Approximate values from a learned model for possibly hypothetical materials (not simulated directly):

ML-r2SCAN run on Sr2Si (distrontium silicide) (space group Pnma) (remark: without LO-TO splitting) finished: highest optical phonon frequency at Γ = 228 1/cm
ML-r2SCAN+U run on ZnFeSi4O10 (space group P4/ncc) (remark: without LO-TO splitting) finished: highest optical phonon frequency at Γ = 1241 1/cm
ML-r2SCAN run on Hg2GeSiP4 (space group I-4) (remark: without LO-TO splitting) finished: highest optical phonon frequency at Γ = 451 1/cm
ML-r2SCAN+U run on Sr3Fe2RhO9 (space group P63mc) (remark: without LO-TO splitting) finished: highest optical phonon frequency at Γ = 728 1/cm
ML-r2SCAN run on BaAl3Au3Br2Cl12 (space group P-42c) (remark: without LO-TO splitting) finished: highest optical phonon frequency at Γ = 529 1/cm
ML-r2SCAN run on AgCa3RuO6 (space group R-3c) (remark: without LO-TO splitting) finished: highest optical phonon frequency at Γ = 685 1/cm
ML-r2SCAN+U run on KFeIrO5 (space group P3) (remark: without LO-TO splitting) finished: highest optical phonon frequency at Γ = 733 1/cm
ML-r2SCAN+rVV10 run on Ag2CdSiSe3O (space group P-1) (remark: without LO-TO splitting) finished: highest optical phonon frequency at Γ = 905 1/cm